Rough figures, taken from calculations and perturbed at random

According to approximate HSE06, C at a site normally held by O paired with a vacant O site at nearest-neighbour distance in polar orthorhombic HfO2 has a +2/0 charge-state transition energy above the VBM of 3.22 eV.